Task: estimate the ML-r2SCAN with HSE06's shift result for a-Se₀.₅₇S₀.₂₂As₀.₁₆Te₀.₀₅ (remark: a learned potential made the glass; this method failed a lab check).
Answer: predicted Tauc gap 1.5 eV

Q: What does ML-r2SCAN with HSE06's shift give for amorphous Hf76Ti15La9 oxide (remark: a learned potential made the glass; this method failed a lab check)?
A: The predicted Tauc gap is 4.4 eV.